Estimates for ideal, clean interfaces

Sb2S3(100) covered by Pd2B(010) / ML-estimated r2SCAN+rVV10 (remark: this method failed a lab check: work of separation) / work of separation 0.98 J/m²
P63/mcm Hf5Ge3(10-10) on P-3m1 Ti2O(0001) / ML-estimated r2SCAN+rVV10 / work of separation 4.14 J/m²